Estimates from a network trained on simulations for possibly hypothetical materials:

Hf2Pt9Zn (space group P4/mmm)
functional: ML-r2SCAN
lowest plasmon frequency: 18.7 eV

orthorhombic ZnIn3Au4 (space group Pmm2, #25)
functional: ML-r2SCAN
lowest plasmon frequency: 10.1 eV

Ge6RhIn2 (space group P-3m1)
functional: ML-r2SCAN
lowest plasmon frequency: 15.3 eV

monoclinic Zn2Ni4Y3 (space group C2/m, #12)
functional: ML-r2SCAN
lowest plasmon frequency: 13.1 eV

monoclinic TiY5As6 (space group C2/m, #12)
functional: ML-r2SCAN
lowest plasmon frequency: 16.5 eV

orthorhombic Al2Fe2La7 (space group Imm2, #44)
functional: ML-r2SCAN
lowest plasmon frequency: 11.2 eV

tetragonal GaNi3Sr2As4 (space group P-4m2, #115)
functional: ML-r2SCAN
lowest plasmon frequency: 15.7 eV

monoclinic Cu4Zn3Ti3Mg2 (space group P2/m, #10)
functional: ML-r2SCAN
lowest plasmon frequency: 14.0 eV

rhombohedral AgZn4Sc2Y7N9 (space group R3, #146)
functional: ML-r2SCAN
lowest plasmon frequency: 12.6 eV

Mg8Pd2Ga3 (space group Cmmm)
functional: ML-r2SCAN
lowest plasmon frequency: 12.0 eV

hexagonal AlZn2Au (space group P63/mmc, #194)
functional: ML-r2SCAN
lowest plasmon frequency: 13.8 eV

tetragonal AgCo4Hf5 (space group P4/mmm, #123)
functional: ML-r2SCAN
lowest plasmon frequency: 15.2 eV

Mg3Al (space group Pm-3n)
functional: ML-r2SCAN
lowest plasmon frequency: 12.1 eV

SrHf3Ni7As6Rh (space group C2)
functional: ML-r2SCAN
lowest plasmon frequency: 18.1 eV

orthorhombic Cu3Cd2Sc2Y3N5O5 (space group Amm2, #38)
functional: ML-r2SCAN
lowest plasmon frequency: 4.0 eV

Mg4Sc12Cu2Pd7 (space group Fm-3m)
functional: ML-r2SCAN
lowest plasmon frequency: 12.0 eV